Na10Sr2Ca3Si5O20 [C2/c, monoclinic]
functional: ML-GW (G₀W₀@HSE06)
predicted E_gap: 7.49 eV

BeNiO3 [P63/mmc]
functional: ML-DFT-r2SCAN
average linear thermal expansivity at room temperature: 4.8 ppm/°C

chalcopyrite BeGeP2, Ge-on-P antisite
functional: ML-DD-RSH-CAM
remark: further charges may be stable
acceptor level (0/-) above E_v: 0.68 eV

Ti3VNi2 [Pmma, orthorhombic]
functional: ML-DFT-r2SCAN
predicted E_gap: 0.00 eV